Estimates for ideal, clean interfaces

We ran estimated r²SCAN+rVV10 on hexagonal WC (10-10) deposited on rhombohedral KLaTe2 (10-11) (remark: this method failed a lab check: work of separation) and found that its work of separation is 0.46 J/m².
We ran estimated r²SCAN+rVV10 on fcc Cu (111) deposited on tetragonal Pd4Se (110) and found that its work of separation is 3.28 J/m².
We ran estimated r²SCAN+rVV10 on tetragonal WSi2 (110) deposited on tetragonal SrMoO4 (001) (remark: this method failed a lab check: work of separation) and found that its work of separation is 1.04 J/m².
When P63mc MoN(10-10) on Cmcm AgCuS(010) is calculated with estimated r²SCAN+rVV10 (remark: this method failed a lab check: work of separation), the work of separation is 1.91 J/m².
We ran estimated r²SCAN+rVV10 on C49 ZrSi2 (010) deposited on cubic TiRu (110) and found that its work of separation is 4.7 J/m².
We ran estimated r²SCAN+rVV10 on Al (111)/TeO2 (101) (paratellurite structure) (remark: this method failed a lab check: a work of adhesion's change between two substrates) and found that its work of separation is 2.55 J/m².
When anti-ThCr2Si2-type Gd2BiO2 (001) deposited on B27-TiB (001) is calculated with estimated r²SCAN+rVV10, the work of separation is 2.9 J/m².
We ran estimated r²SCAN+rVV10 on cubic RuS2 (100) deposited on tetragonal AlInP2 (001) [zincblende (100)] and found that its work of separation is 1.33 J/m².
We ran estimated r²SCAN+rVV10 on I4/mmm In(110) on R3m GeTe(11-20) (remark: this method failed a lab check: work of separation) and found that its work of separation is 0.75 J/m².
When I41md NbAs(001) on Fm-3m TaC(100) is calculated with estimated r²SCAN+rVV10, the work of separation is 2.99 J/m².
When Fm-3m Ni(100) on P-62m Pt2Ge(11-21) is calculated with estimated r²SCAN+rVV10, the work of separation is 3.71 J/m².
We ran estimated r²SCAN+rVV10 on Fddd TiSi2(001) on Pm-3m ScPt(111) and found that its work of separation is 3.34 J/m².
When Cmcm HfSi2(010) on Cmcm CaSO4(010) is calculated with estimated r²SCAN+rVV10 (remark: this method failed a lab check: work of separation), the work of separation is 0.62 J/m².
We ran estimated r²SCAN+rVV10 on bcc Na (110) deposited on hexagonal Ti2GaC (0001) and found that its work of separation is 1.33 J/m².
We ran estimated r²SCAN+rVV10 on cubic LaRh2 (110) deposited on cubic ScPtSb (110) (remark: this method failed a lab check: work of separation) and found that its work of separation is 2.47 J/m².
When orthorhombic Ge2ON2 (100) deposited on hexagonal GaN (11-20) is calculated with estimated r²SCAN+rVV10, the work of separation is 2.2 J/m².
When Ir (111)/YAlO3 (100) (orthorhombic perovskite structure) is calculated with estimated r²SCAN+rVV10 (remark: this method failed a lab check: a work of adhesion's change between two substrates), the work of separation is 1.45 J/m².
We ran estimated r²SCAN+rVV10 on hexagonal Ti2InN (0001) deposited on orthorhombic ZrGeTe4 (010) (remark: this method failed a lab check: work of separation) and found that its work of separation is 2.62 J/m².
We ran estimated r²SCAN+rVV10 on Fm-3m Al(111) on P42/mnm CoF2(101) (remark: this method failed a lab check: work of separation) and found that its work of separation is 1.14 J/m².
When Fm-3m Cu(110) on Cmcm ScGe2(010) is calculated with estimated r²SCAN+rVV10, the work of separation is 2.67 J/m².
When chalcopyrite ZnSnSb2 (110) deposited on antiperovskite K3OI (110) is calculated with estimated r²SCAN+rVV10, the work of separation is 0.32 J/m².
When orthorhombic FeAl3Si2 (001) deposited on orthorhombic SrSnO3 (101) is calculated with estimated r²SCAN+rVV10 (remark: this method failed a lab check: work of separation), the work of separation is 2.68 J/m².
When orthorhombic PtGe (001) deposited on orthorhombic IrSi (011) is calculated with estimated r²SCAN+rVV10, the work of separation is 2.51 J/m².
When cubic TaC (100) deposited on cubic KZnF3 (110) is calculated with estimated r²SCAN+rVV10 (remark: this method failed a lab check: work of separation), the work of separation is 0.82 J/m².